Estimates, from a fitted model

% LiLaF4: ML-estimated C33 = 177 GPa
% Ca0.9In0.1F2: ML-estimated C33 = 193 GPa